Q: What does ML-r2SCAN+rVV10 with HSE06 band edges give for I4/mmm XeF2 (101) on a Pm-3m BaZrO3 (110) substrate?
A: The valence band step from BaZrO3 to XeF2 is -1.10 eV.

Q: What does ML-r2SCAN meta-GGA give for Al2O3 with an OsV metal gate (remark: a learned potential made the glass; this method failed a lab check)?
A: The EWF is 4.17 eV.

Q: What does ML-r2SCAN+U give for Na2Co5NF17 (space group P2/c) (at 300 K)?
A: The κL (isotopically pure) is 1.33 W/mK.

Q: What does ML-r2SCAN+rVV10 give for amorphous Sr0.89Zr0.11O1.11 (remark: a learned potential made the glass)?
A: The density ρ is 4.48 g/cm3.

Q: What does ML-r2SCAN with HSE06 band edges give for the YAg/Si (111) interface (remark: this method failed a lab check)?
A: The electron injection barrier is 0.22 eV.

Task: estimate the ML-r2SCAN and r2SCAN+rVV10 result for rhombohedral S2Sb2Se (space group R3m).
Answer: static k value 204

Task: estimate the ML-r2SCAN+rVV10 result for a (01-1) slab of triclinic F22TiY6 (space group P-1).
Answer: ionization potential 9.15 eV

Task: estimate the ML-r2SCAN+D3 result for amorphous Sn25Si12Se9S54 (remark: a learned potential made the glass).
Answer: energy of formation -0.45 eV atom⁻¹

Task: estimate the ML-r2SCAN with HSE06 band edges result for the Pt5Ga3/Si (001) interface, with F segregation (remark: this method failed a lab check).
Answer: electron injection barrier 0.70 eV

Q: What does ML-HSE06 hybrid DFT give for monoclinic Ag2BrHf4 (space group C2/m)?
A: The predicted energy band gap is 0.00 eV.

Q: What does ML-r2SCAN with HSE06's shift give for amorphous Si0.59Pb0.23Y0.18OxNy (N/(N+O) = 0.77) (remark: a learned potential made the glass; this method failed a lab check)?
A: The predicted optical gap E_opt from Tauc extrapolation is 3.26 eV.

Q: What does ML-r2SCAN meta-GGA give for Al2O3 with a crystalline NbAlC2 metal gate (remark: a learned potential made the glass; this method failed a lab check)?
A: The EWF is 3.71 eV.